Surrogate-model predictions for possibly hypothetical materials (not simulated directly)

compound, functional, remark, work of separation [J/m²]
P-4m2 AlInAs2(112) [zincblende (110)] on P-31m BaSb2O6(10-12), ML-r2SCAN+rVV10, this method failed a lab check, 1.3
silver cobalt oxide (0001) with a terbium(0001) overlayer, ML-r2SCAN+rVV10, this method failed a lab check, 3.8
trigonal germanium dioxide (10-11) with a Zr3Al3C5(0001) overlayer, ML-r2SCAN+rVV10, this method failed a lab check, 3.1
P41212 TeO2(100) on P2/c Lu2WO6(001), ML-r2SCAN+rVV10, this method failed a lab check, 1.2
tetragonal zirconia(100) with a tin(101) overlayer, ML-r2SCAN+rVV10, this method failed a lab check, 0.7
I41/a CaWO4(001) on Fm-3m RbI(100), ML-r2SCAN+rVV10, this method failed a lab check, 0.3
R-3 BiI3(01-12) on P-3m1 BaMg2Sb2(0001), ML-r2SCAN+rVV10, this method failed a lab check, 0.5
silicon carbide (110) (F-43m) with a hexaindium heptasulfide (001) overlayer, ML-r2SCAN+rVV10, this method failed a lab check, 1.5
"cubic carbon(100) with a lanthanum tristannide (110) overlayer, lattice match 2", ML-r2SCAN+rVV10, this method failed a lab check, 2.6
triclinic HZO(001) [baddeleyite (001)] with an orthorhombic barium titanate (010) overlayer, ML-r2SCAN+rVV10, this method failed a lab check, 2.1
germanium selenide (100) with an α-W(100) overlayer, ML-r2SCAN+rVV10, this method failed a lab check, 3.1
thorium oxyselenide (001) with a RbHoS2(10-14) overlayer, ML-r2SCAN+rVV10, this method failed a lab check, 0.5
tantalum(V) nitride (110) with an AuZn(110) overlayer, ML-r2SCAN+rVV10, this method failed a lab check, 1.3
CaCd2Sb2(10-11) with an antimony telluride (0001) overlayer, ML-r2SCAN+rVV10, this method failed a lab check, 0.4
ScAlN2(110) [wurtzite (10-10)] with a vanadium dihydride (111) overlayer, ML-r2SCAN+rVV10, this method failed a lab check, 1.5
indium phosphide (100) with a zinc monoantimonide (100) overlayer, ML-r2SCAN+rVV10, this method failed a lab check, 1.3
rubidium hexachlorotellurate (111) with a rhodium(100) overlayer, ML-r2SCAN+rVV10, this method failed a lab check, 1.0
"potassium telluride (110) with a dysprosium chloride (001) overlayer, lattice match 2", ML-r2SCAN+rVV10, this method failed a lab check, 0.3
magnesium iodide (0001) with a BaSiN2(010) overlayer, ML-r2SCAN+rVV10, this method failed a lab check, 0.2
CZTS(001) with a hafnium(10-11) overlayer, ML-r2SCAN+rVV10, this method failed a lab check, 3.9
lanthanum phosphide (100) with a Sb2Te(0001) overlayer, ML-r2SCAN+rVV10, this method failed a lab check, 0.5
"P4132 Mo3Al2C(100) on Pnma Ir2Si(100), fit 2", ML-r2SCAN+rVV10, this method failed a lab check, 5.3
calcium selenide (100) with a HoNiSb(100) overlayer, ML-r2SCAN+rVV10, this method failed a lab check, 1.2
cesium tellurium chloride (110) with a neodymium scandate (001) overlayer, ML-r2SCAN+rVV10, this method failed a lab check, 0.5
ceria(110) with a V2MoO8(010) overlayer, ML-r2SCAN+rVV10, this method failed a lab check, 1.3
R-3m PtCoO2(0001) on P63/mmc AgAlO2(10-10), ML-r2SCAN+rVV10, this method failed a lab check, 2.6
MgAs4(101) with a titanium nitride (100) overlayer, ML-r2SCAN+rVV10, this method failed a lab check, 0.8
thorium silicate (100) with a trititanium aluminide (10-10) overlayer, ML-r2SCAN+rVV10, this method failed a lab check, 1.8
P-3m1 SrZn2As2(0001) on F-43m ZnTe(100), ML-r2SCAN+rVV10, this method failed a lab check, 0.7
cobalt disilicide (111) with a PtCoO2(01-12) overlayer, ML-r2SCAN+rVV10, this method failed a lab check, 2.5
zinc gallium telluride (100) with a lanthanum monosulfide (100) overlayer, ML-r2SCAN+rVV10, this method failed a lab check, 0.9
"barium magnesium niobate (01-11) with a gallium arsenide (100) overlayer, lattice match 3", ML-r2SCAN+rVV10, this method failed a lab check, 1.2